Machine-learning estimates, not calculations

Calculations on the Ge-on-In substitution and Nb on the In sublattice side by side in cubic InP in F-43m with ML-HSE06 (remark: shallow levels aren't counted) yield a thermodynamic +3/+2 level above the valence band of 0.48 eV.
With ML-estimated HSE06, we obtain for Na on Hf's site next to a vacancy of Hf in HfO2 in Pca21 a charge-neutral pair binding energy of 1.53 eV.
Calculations on Se at an O site beside N at an O site in bixbyite In2O3 in Ia-3 with estimated HSE06 (remark: shallow levels aren't counted) yield a +5/+4 charge-state transition energy above the VBM of 0.43 eV.
With ML-r2SCAN, we obtain for In on the Si site paired with a Si vacancy in fluorite-type CoSi2 a long-range migration barrier of 2.22 eV.
Calculations on a nearest-neighbor pair of interstitial Be and W substituting for Zn in zinc-blende ZnTe with ML-HSE06 (remark: shallow levels aren't counted) yield a transition level above valence band (+1/0) of 1.37 eV.
Calculations on a single Ti atom replacing Zr next to W at a site normally held by Hf in HfZrO4 in Pc (an ordered alloy) with ML-HSE06 yield a pair binding energy for a Fermi level at mid-gap of 0.29 eV.
With ML-predicted HSE06, we obtain for O in place of one F atom beside Ba on the Ca site in CaF2 in Fm-3m (remark: shallow levels aren't counted) a +2/+1 ionization level above the VBM of 0.97 eV.
With estimated HSE06, we obtain for a nearest-neighbor pair of Se at an As site and C in place of one B atom in cubic BAs in F-43m a binding energy associated with C_B(+1) + Se_As(+1) → C_B–Se_As(+2) of -0.73 eV.
With ML-estimated r2SCAN, we obtain for vacancy-mediated C diffusion in GeO2 in P3121 (α-quartz, on O's site, paired with a vacancy of O, charge 0) a kinetic barrier to long-range diffusion of 3.09 eV.
With ML-HSE06, we obtain for interstitial Ni beside interstitial Cl in θ-Al2O3 (remark: shallow levels aren't counted) a +1/0 ionization level above the VBM of 3.56 eV.
Calculations on Ti on Mg's site next to interstitial Co in rock-salt MgO with ML-HSE06 yield a binding energy (positive if they attract) (Ti_Mg(+2) + Co_i(+3) → Ti_Mg–Co_i(+5)) of -2.27 eV.
Calculations on Co on the Si site next to a Co_i interstitial in 4H-SiC with ML-predicted HSE06 (remark: shallow levels aren't counted) yield a +2/+1 charge-state transition energy above the VBM of 0.02 eV.
With ML-estimated HSE06, we obtain for substitutional lithium on the titanium sublattice next to a N_O substitution in tetragonal SrTiO3 (remark: shallow levels aren't counted) a thermodynamic charge transition level (+2/+1) from the valence band of 1.38 eV.
With ML-predicted HSE06, we obtain for a complex of S at an O site and a Te_O substitution in α-quartz SiO2 a Fermi-level-dependent binding energy at the valence band's top of 0.41 eV.
Calculations on one Ta atom in place of a host In atom and Nb at a site normally held by In side by side in InGaZnO4 in P2/m (an ordered alloy) with ML-HSE06 yield a Fermi-level-dependent binding energy at the valence band's top of -0.85 eV.
With surrogate HSE06, we obtain for an extra H atom between lattice sites paired with a single Sb atom replacing Ge at nearest-neighbour distance in zinc-blende SiGe (an ordered alloy) a pair binding energy for a Fermi level at the conduction band's bottom of 0.63 eV.